Estimated by a model fitted to DFT

compound  space group  system  theory  result
wurtzite GaN  -  single B atom replacing Ga paired with Te at a site normally held by N at nearest-neighbour distance  ML-predicted HSE06  binding energy (positive if they attract) (B_Ga(+1) + Te_N(+2) → B_Ga–Te_N(+3)) 1.41 eV
zinc-blende ZnSe  F-43m  vacant Zn site paired with an O interstitial  surrogate HSE06  binding energy when E_F lies at the conduction band's bottom 0.29 eV
SnO2  P42/mnm  Br on the O site paired with a O vacancy in the +3 charge state, rutile  estimated HSE06  activation energy for migration 2.21 eV
4H-SiC  P63mc  complex of gallium substituting for silicon and a beryllium atom at an interstitial site  surrogate HSE06  binding energy when E_F lies at mid-gap 1.56 eV
Si2N2O  Cmc21  Al at a Si site next to a Cu interstitial  estimated HSE06  binding energy for Al_Si(0) + Cu_i(+1) → Al_Si–Cu_i(+1) 1.75 eV
zinc-blende GaSb  -  interstitially diffusing La carrying total charge +3  surrogate r2SCAN  migration barrier 1.31 eV
ZnTe  F-43m  interstitial Hf diffusion, zinc-blende, charge +1  ML-estimated r2SCAN  migration barrier 1.22 eV
α-Al2O3  -  Cl_O-Re_Al pair  surrogate HSE06  fixed-charge binding energy for Cl_O(+1) + Re_Al(-1) → Cl_O–Re_Al(0) 1.19 eV